Cu2CdSiTe2Se2 (Fmm2), Pr at the Cd position (Pr_Cd) by ML-r2SCAN+rVV10 with HSE06 band edges (remark: further charges may be stable; 4f levels left out) → transition level above valence band (+1/0) 1.1 eV
Mg3HgS4 (P-43m), La at the Hg position (La_Hg) by ML-r2SCAN with HSE06 band edges (remark: further charges may be stable) → transition level above valence band (+1/0) 2.9 eV
K4ZrO4 (P-1), Te on O's site by ML-r2SCAN with HSE06 band edges (remark: further charges may be stable) → transition level above valence band (+1/0) 1.1 eV
Zn2SnO4 (Imma), Al at the Zn position (Al_Zn) by ML-r2SCAN with HSE06 band edges (remark: further charges may be stable) → transition level above valence band (+1/0) 2.8 eV
HfOSe (P2_13), F at the Se position (F_Se) by ML-DD-RSH-CAM (remark: further charges may be stable) → transition level above valence band (+1/0) 3.5 eV
Be3AlGa2As3Se3 (R3m), As vacancy by ML-r2SCAN+rVV10 with HSE06 band edges (remark: further charges may be stable) → transition level above valence band (+1/0) 0.8 eV
RuOF2 (Pca2_1), native O interstitial (O_i) by ML-r2SCAN with HSE06 band edges (remark: further charges may be stable) → transition level above valence band (+1/0) 1.0 eV
AgInO2 (R-3m), Cl at the O position (Cl_O) by ML-HSE06 (remark: further charges may be stable) → transition level above valence band (+1/0) 1.5 eV